Machine-learning estimates, not calculations

Within estimated r²SCAN+rVV10, the Ti₅Si₃(0001) (P6₃/mcm)/Bi₃Se₄(0001) (R3̄m) interface is found to have a work of interfacial separation of 2.8 J m-2.
Fm-3m Rh(100) on Pm-3m SmRh(111) was studied in estimated r²SCAN+rVV10, where its work of interfacial separation equals 4 J m-2.
the ScPd₃(110) (Pm3̄m)/SrTiO₃(110) (Pm3̄m) interface was studied in estimated r²SCAN+rVV10 (remark: this method failed a lab check: work of separation), where its work of interfacial separation equals 1.9 J m-2.
the SiO₂(001) (P4₃2₁2)/BaSe₃(001) (P4̄2₁m) interface was studied in estimated r²SCAN+rVV10, where its work of interfacial separation equals 1.9 J m-2.
Within estimated r²SCAN+rVV10, the GeAsSe(001) (Pnna)/SrSe(100) (Fm3̄m) interface is found to have a work of interfacial separation of 0.3 J m-2.
Within estimated r²SCAN+rVV10, P63/mmc Os(0001) on P42/mnm SnO2(110) (remark: this method failed a lab check: work of separation) is found to have a work of interfacial separation of 2 J m-2.
Within estimated r²SCAN+rVV10, the Ti₃Al(0001) (P6₃/mmc)/LaBO₃(011) (Pnma) interface (remark: this method failed a lab check: work of separation) is found to have a work of interfacial separation of 1.2 J m-2.
Within estimated r²SCAN+rVV10, the Fe(110) (Im3̄m)/MoN(101̄1) (P6₃mc) interface is found to have a work of interfacial separation of 3.8 J m-2.
Within estimated r²SCAN+rVV10, the Y₄C₅(010) (Pbam)/FePd(001) (P4/mmm) interface is found to have a work of interfacial separation of 3.8 J m-2.
the Ni₂Ge(001) (Pnma)/Cu(100) (Fm3̄m) interface was studied in estimated r²SCAN+rVV10, where its work of interfacial separation equals 3.7 J m-2.
the Sb₂TeSe₂(0001) (R3m)/GeS(001) (Pnma) interface was studied in estimated r²SCAN+rVV10, where its work of interfacial separation equals 0.2 J m-2.
the Pt₂Ge(101̄0) (P6̄2m)/Nb₃Se₄(101̄0) (P6₃/m) interface was studied in estimated r²SCAN+rVV10, where its work of interfacial separation equals 1.7 J m-2.
P-1 In4Sn3O12(001) on P-3m1 Hf2N2S(0001) was studied in estimated r²SCAN+rVV10, where its work of interfacial separation equals 1.8 J m-2.
Within estimated r²SCAN+rVV10, the V(110) (Im3̄m)/HfO₂(101) (P4₂/nmc) interface (remark: this method failed a lab check: work of separation) is found to have a work of interfacial separation of 2.6 J m-2.
Within estimated r²SCAN+rVV10, the Pd₃B(001) (Pnma)/ScPt₃(100) (Pm3̄m) interface is found to have a work of interfacial separation of 3.5 J m-2.
Within estimated r²SCAN+rVV10, I4/mmm MoSi2(101) on Pm-3m SrTl(100) is found to have a work of interfacial separation of 2.2 J m-2.
the YPO₄(100) (I4₁/amd)/ScAl₃C₃(0001) (P6₃/mmc) interface was studied in estimated r²SCAN+rVV10, where its work of interfacial separation equals 1.7 J m-2.
the TaO₂(100) (P4₂/mnm)/TiGa₃(001) (I4/mmm) interface was studied in estimated r²SCAN+rVV10, where its work of interfacial separation equals 1.8 J m-2.
Within estimated r²SCAN+rVV10, the Ir(100) (Fm3̄m)/CdS(110) (F4̄3m) interface (remark: this method failed a lab check: work of separation) is found to have a work of interfacial separation of 2.2 J m-2.
Within estimated r²SCAN+rVV10, the ThSe(100) (Fm3̄m)/Sr₂NI(0001) (R3̄m) interface (remark: this method failed a lab check: work of separation) is found to have a work of interfacial separation of 0.3 J m-2.
the TaN(100) (Fm3̄m)/Ti(101̄0) (P6₃/mmc) interface was studied in estimated r²SCAN+rVV10, where its work of interfacial separation equals 3.9 J m-2.
the Pt(110) (Fm3̄m)/Ca₃PN(110) (Pm3̄m) interface was studied in estimated r²SCAN+rVV10 (remark: this method failed a lab check: work of separation), where its work of interfacial separation equals 3.1 J m-2.
Within estimated r²SCAN+rVV10, the YGe₃(010) (Cmcm)/SrMoO₄(001) (I4₁/a) interface (remark: this method failed a lab check: work of separation) is found to have a work of interfacial separation of 1.5 J m-2.
Within estimated r²SCAN+rVV10, the PtCoO₂(011̄2) (R3̄m)/TbVO₄(100) (I4₁/amd) interface (remark: this method failed a lab check: work of separation) is found to have a work of interfacial separation of 1.2 J m-2.